Mn$_{12}$Cu$_{2}$W$_{6}$O$_{29}$ (#9) | ML-r2SCAN+U | C$_{44}$: 44.9 GPa